ML estimates (not simulated directly)

We ran ML-DFT-r2SCAN on Mg2Au deposited on AlGaAs2(001) and found that its γ_int is 0.48 J/m2.
When ZrO2 with a Sr3Mn metal gate is calculated with ML-DFT-r2SCAN (remark: a learned potential made the glass), the unrelaxed W_sep is 3.11 J/m2.
We ran ML-r2SCAN with HSE06 band edges on Zr deposited on diamond(111) (remark: this method failed a lab check) and found that its barrier height ΦBn is 4.09 eV.
We ran ML-DFT-r2SCAN on orthorhombic lead zirconium sulfide PbZrS3 (011) in Pnma and found that its valence band maximum below the vacuum level is 5.62 eV.
When monoclinic Co2GeTa4Se12 in C2/m is calculated with ML-r2SCAN+rVV10, from the Fermi surface, the ⟨ħω_p⟩ is 1.32 eV.
When triclinic cesium calcium chloride CsCa2Cl5 (100) in P-1 is calculated with ML-r2SCAN+rVV10, the surface energy σ is 0.25 J/m2.
When trigonal Ba6N3Br2F in P-3m1 is calculated with ML-r2SCAN+rVV10, the bulk modulus is 46.9 GPa.
We ran ML-r2SCAN+rVV10 on a film of orthorhombic AlGaN2(010) [wurtzite (10-10)] on ferroelectric orthorhombic HfO2(100) (remark: this method failed a lab check) and found that its work of separation per unit area is 1.90 J/m2.
When monoclinic N16H20CaO12P2 in P21 is calculated with ML-r2SCAN+rVV10, the electron effective mass m* is 12.6 m0.
When Tl(0001)/rutile-type MgF2(100) is calculated with ML-r2SCAN+rVV10 (remark: this method failed a lab check), the interface separation energy is 0.22 J/m2.
We ran ML-DFT-r2SCAN on a pair of Cu_Pt and Pt_Cu antisite defects in tetragonal Pd2PtCu5 intermetallic in I4/mmm (charge: 0) and found that its antisite pair formation energy (nearby sites) is 0.06 eV.
When orthorhombic thulium(III) telluride in Pnma is calculated with ML-GW (G0W0 from r2SCAN) (remark: 4f levels left out), the estimated bandgap energy is 0.83 eV.
We ran ML-r2SCAN with HSE06 band edges on RhSn2 deposited on ZnS(110) (remark: this method failed a lab check) and found that its barrier height ΦBn is 1.62 eV.
We ran ML-r2SCAN+rVV10 on a film of trigonal NiTe2(0001) on ScGa3(111) (Pm-3m) (remark: this method failed a lab check) and found that its work of separation per unit area is 1.06 J/m2.
We ran ML-DFT-r2SCAN on the (301) surface plane of orthorhombic CaPd9Hg2 intermetallic in Fmmm and found that its work function Φ is 4.51 eV.
When O and Ca on each other's sites in Ca3SiO4(O2) in C2/c (charge: 0) is calculated with ML-DFT-r2SCAN, the antisite pair formation energy (nearby sites) is 5.81 eV.